# Approximate values from a learned model for possibly hypothetical materials (not calculations)

SnMn₉Li₂O₁₉ in Cm
functional: ML-r2SCAN and HSE06
refractive index: 2.3

VTa₂O₆ in C2/c
functional: ML-DFT-HSE06
refractive index: 2.2

HfMgF₆ in Fm3̄m
functional: ML-DFT-HSE06
refractive index: 1.36

C₃H₃MnNaO₆ in P2₁3
functional: ML-DFT-HSE06
refractive index: 1.49

yttrium trichloride (YCl₃) in R3̄
functional: ML-r2SCAN and r2SCAN+rVV10
refractive index: 1.7

wurtz-stannite CZGeSe
functional: ML-DFT-HSE06
refractive index: 2.9

Ca₂Si₅O₁₂ in C222
functional: ML-r2SCAN, of the electrons alone, at long wavelengths
refractive index: 1.62

WSnPO₆ in P4₂nm
functional: ML-r2SCAN+U and HSE06
refractive index: 2.2

In₂Ba₄O₂Se₅ in P2₁
functional: ML-r2SCAN and r2SCAN+rVV10
refractive index: 2.3

Rb₃BAs₂ in C2/c
functional: ML-DFT-HSE06
refractive index: 2.1

MoTl₃NF₅ in P1
functional: ML-DFT-HSE06
refractive index: 2.0

Ba3Sc2Si2Se3S16 in Pc
functional: ML-DFT-HSE06
refractive index: 2.3

SmMn(SO3)2Cl in P-1
functional: ML-r2SCAN+U and HSE06
refractive index: 1.7

Ca2AlNbO6 in P21/c
functional: ML-DFT-HSE06
refractive index: 2.0

CeZrTi6O16 in Cm
functional: ML-r2SCAN, of the electrons alone, at long wavelengths
refractive index: 2.4

CuH₂TeO₂F₄ in Pmn2₁
functional: ML-DFT-HSE06
refractive index: 1.65

Bi₂CuO₄ in P4₁22
functional: ML-DFT-r2SCAN
refractive index: 2.5

Mg₃K₂GeP₄ in R3
functional: ML-r2SCANh, of the electrons alone, at long wavelengths
refractive index: 2.5

Sr9Nb3CoN10 in P63/m
functional: ML-DFT-r2SCAN
refractive index: 2.5

Zn₄SSe₃ in P4̄3m
functional: ML-DFT-r2SCAN
refractive index: 2.5

K2Al2Si3O10 in Fdd2
functional: ML-DFT-r2SCAN
refractive index: 1.51

yttrium(III) fluoride (YF₃) in P6₃/m
functional: ML-DFT-HSE06
refractive index: 1.51

Cd₁₂K₂Se₁₂S₃ in Cm
functional: ML-DFT-HSE06
refractive index: 2.3

PtAg₃Cl₇ in Cm
functional: ML-DFT-r2SCAN
refractive index: 2.3